junction between GaAsSb (12.5% Sb) and In0.1875Al0.375Ga0.4375As, coherently strained to (001)-oriented GaAs
functional: ML-HSE06 with spin–orbit coupling
remark: this method failed a lab check
valence band lineup (GaAs0.875Sb0.125 measured from In0.1875Al0.375Ga0.4375As): 0.35 eV

P6Si (No. 166)
functional: ML-DFT-r2SCAN
elastic shear modulus: 51 GPa

Ti (Im-3m), dilute Ga solute
functional: ML-DFT-r2SCAN
dissolution energy from the elemental solute: -1.21 eV

amorphous 41.8Al2O3–58.2GeO2 (mol%)
functional: ML-DFT-r2SCAN
remark: a learned potential made the glass
energy of formation per atom: -2.67 eV/atom

Sr3InAs3 (Pnma), Li on Sr's site
functional: ML-r²SCAN+rVV10 with HSE06 band edges
remark: further charges may be stable
(0/1-) charge transition level above the VBM: 0.04 eV

RhO2 on InAlP2(001)
functional: ML-DFT-r2SCAN
specific interfacial energy: -4.90 J/m2

CoMn3Y2(02-21) (No. 166)
functional: ML-DFT-r2SCAN
surface energy per unit area: 1.40 J/m2

amorphous HfO2 with a La3Hf metal gate
functional: ML-DFT-r2SCAN
remark: a learned potential made the glass; this method failed a lab check
effective work function (EWF): 3.30 eV

NiRb2Se2 (No. 71)
functional: ML-r²SCAN+rVV10
effective mass of holes: 2.04 m0

PtSi/GaN (000-1) Schottky junction
functional: ML-DFT-r2SCAN
specific interfacial energy: 1.09 J/m2

TiIrAu (C2/m), (001) surface
functional: ML-DFT-r2SCAN
work function: 4.65 eV

Ba2As2Se5 (No. 46)
functional: ML-r²SCAN+rVV10
ΔEf: -1.13 eV/atom

Bi4TaO8Br (Pbcn)
functional: ML-DFT-r2SCAN
electron effective mass m*: 0.38 m0

Bi (0001)/TeO2 (101) interface
functional: ML-r²SCAN+rVV10 with HSE06 band edges
electron Schottky barrier: 1.50 eV

FeOsAs2 (P21)
functional: ML-DFT-r2SCAN
elastic shear modulus: 66 GPa

Ta5Se4 (I4/m), Se and Ta on each other's sites, charge: 0
functional: ML-DFT-r2SCAN
energy required to interchange two atoms on nearby lattice sites: 4.24 eV